Learned estimates of DFT results for possibly hypothetical materials (not calculations)

Task: estimate the ML-r²SCAN+rVV10 result for the (111) surface of Gd4As3 (space group I-43d).
Answer: surface energy 1.27 J/m2

Q: What does ML-DFT-r2SCAN give for the (101) facet of LaSeF (space group P4/nmm)?
A: The surface energy is 0.69 J/m2.